Output of a DFT surrogate for possibly hypothetical materials:

Ge₀.₂₁As₀.₂₇Se₀.₃₃S₀.₁₉ glass was studied in ML-r2SCAN+D3 (remark: a learned potential made the glass), where its estimated Eg excluding tail states equals 1.69 eV.

Within an ML model of a dielectric-dependent hybrid+SOC, the β-Al₁.₅Ga₀.₅O₃–β-Al₀.₂₅In₀.₅Ga₁.₂₅O₃ heterointerface on a (001) β-Al₁.₂₅Ga₀.₇₅O₃ substrate (remark: this method failed a lab check) is found to have an Ev(β-Al₁.₅Ga₀.₅O₃) - Ev(β-Al₀.₂₅In₀.₅Ga₁.₂₅O₃) of -0.59 eV.

triclinic C₁₀H₉FN₂O₄ in No. 2 was studied in ML-r2SCAN+rVV10, where its εs equals 4.17.

P as a dilute alloying solute in hexagonal lanthanum metal in No. 194 was studied in ML-r²SCAN, where its solution enthalpy referenced to the pure solute element equals -2.27 eV.

the a-HfO₂–largely disordered W₃Fe interface was studied in ML-r²SCAN (remark: a learned potential made the glass), where its unrelaxed work of separation equals 3.10 J m⁻².

Sb on Sn's site in SnTe in Pnma was studied in ML-HSE (remark: further charges may be stable), where its (0/1−) defect level above the top of the valence band equals 0.49 eV.

Within ML-r2SCAN+rVV10, the (21-30) surface plane of hexagonal K₂TiTaS₄ in No. 194 is found to have a vacuum work function of 2.77 eV.

Within ML-r2SCAN+rVV10, triclinic C₉H₁₁N₃S₂ in No. 2 is found to have an average electron effective mass of 4.3 m_e.

Within ML-r²SCAN, cubic Ba₂AgAsAl₄ in No. 215 is found to have an estimated bandgap of 0.00 eV.

Within ML-r²SCAN, the (11-2) surface of GaAt3 in C2/m is found to have a surface energy γ of 0.06 J m⁻².

Within ML-r2SCAN on a learned potential's paths, oxygen diffusion via vacancies in rhombohedral NaTaO₂ in No. 160 (ion charge: -2, path: the easiest) is found to have a diffusion barrier of 2.20 eV.

A tin-on-antimony substitution in hexagonal aluminium antimonide in No. 186 (at the chemical potential limit most favorable to the defect) was studied in ML-r2SCAN+rVV10 with HSE06 band edges (remark: further charges may be stable), where its defect formation energy at mid-gap equals 0.27 eV.

Within ML-r²SCAN, the (112) surface plane of tetragonal RhNi₃Mn₄ in No. 139 is found to have a vacuum work function of 4.12 eV.

Pm-3m LaSn3(110) on Fm-3m MnO(100) was studied in ML-r2SCAN+rVV10 with HSE06 band edges (remark: this method failed a lab check), where its n-SBH equals 0.97 eV.

hexagonal Hf₃NiAu₂Zn₃ in No. 189 was studied in ML-r²SCAN, where its formation enthalpy equals -0.46 eV atom⁻¹.

The (10-1) surface plane of monoclinic Ta₃Nb₂W in No. 11 was studied in ML-r²SCAN, where its vacuum work function equals 3.97 eV.